compound  symmetry  functional  ρ [g/cm3]
Cu1 Sc2 Se1  P6_3/mmc, hexagonal  ML-DFT-r2SCAN  4.9